# Estimates from a network trained on simulations for real and hypothetical materials

Within ML-HSE06 + spin-orbit coupling, the In$_{x}$Ga$_{1-x}$Sb (x = 0.9375)/AlSb heterojunction on a (001) In$_{0.375}$Al$_{0.625}$Sb substrate (remark: this method failed a lab check) is found to have a conduction band discontinuity ΔE$_{c}$ (positive if higher in AlSb) of 0.68 eV.